amorphous Si71Ti18Co11 oxynitride with 41% N
functional: ML-r2SCAN+rVV10
remark: a learned potential made the glass
dens.: 3.10 g/cm3

FeTi2NbO8 (C2/m)
functional: ML-r2SCAN+U
remark: without LO-TO splitting
highest optical phonon frequency at Γ: 826 cm^-1

Ba3Sr4Au2 (C2/m)
functional: ML-r2SCAN
rigidity modulus: 7.4 GPa

ordered Cd₀.₅Zn₀.₅Se (R3m, #160), pair of Cd_Zn and Zn_Cd antisite defects, charge: 0
functional: ML-r2SCAN+rVV10
defect formation energy E_form of a closely spaced antisite pair: -0.12 eV

bilayer NbRhS4
functional: ML-r2SCAN+rVV10
remark: this method failed a lab check
separation energy per unit area: 0.343 J m⁻²

Sr₃Zn₂O₅ (100) (C2, #5)
functional: ML-r2SCAN
ionization potential (IP): 3.95 eV

Ta₃Bi₄TeSe₅ (100) (Cmcm, #63)
functional: ML-RPBE
adsorption energy of OH calculated with the RPBE functional: 0.24 eV

hexagonal KSnAs (10-10)/orthorhombic SrH₂ (001) junction, lattice match 2
functional: ML-r2SCAN+rVV10 with HSE06 band edges
Ev(film) - Ev(substrate): 2.67 eV